- amorphous Zr39Pt34Si27 oxide: ML-r²SCAN+rVV10 (remark: a learned potential made the glass) average bond distance 1.994 Å
- Al5 Ca4 Ir2 (P2/m, No. 10): ML-r²SCAN bulk resistivity times mean free path along the axis where the product is largest 26.4 ×10⁻¹⁶ Ω m²
- Ca1 In3 Ni4 (P4/mmm, No. 123): ML-r²SCAN transverse contraction ratio 0.330
- F8 Hg3 K2 (C2/m, No. 12): ML-r²SCAN shifted to the HSE06 gap long-wavelength refractive-index anisotropy 0.042